Properties predicted by machine learning (not first-principles results):

- orthorhombic NdIr2B2 (Fddd): ML-DFT (r2SCAN) crystallographic density D_x 12.1 g cm⁻³
- trigonal CsDyBeTe3 (P-3m1): ML-DFT (r2SCAN) crystallographic density D_x 5.36 g cm⁻³
- monoclinic K3Na3Tl2Ga4O12 (Pc): ML-r2SCAN+rVV10 crystallographic density D_x 5.08 g cm⁻³
- trigonal Y12Er15B3Pd14Se10 (P3m1): ML-DFT (r2SCAN) crystallographic density D_x 8.17 g cm⁻³